Approximate values: calculated results with some random noise added.

With the approximate r2SCAN functional, the ΔE_m for 3D migration for As hopping between interstitial positions in cadmium(II) telluride (CdTe) (1- charge state) works out to 0.6 eV.
If approximate r2SCAN is used for the Hf_Y–F_O complex in bixbyite yttrium(III) oxide, the resulting charge-state transition level (+2/0) referenced to the VBM is about 3.93 eV.
Applied to a substitutional indium impurity at the amorphous-Ti0.50Si0.50-on-Si contact (sample 15, atomic plane 2, Si site 4, first shell of 1 Ti and 4 Si), approximate HSE06 with spin–orbit coupling gives the bulk-to-site segregation energy as -1.3 eV.
Checked the approximate HSE06 pair binding energy for neutral defects (positive = bound) for the V_Ga–Be_Ga complex in beta-gallia (remark: Be_Ga–v_Ga(0) can rearrange into a lower defect; Be_Ga–v_Ga can rearrange into a lower defect; v_Ga can rearrange into a lower defect) and got 0.9 eV.
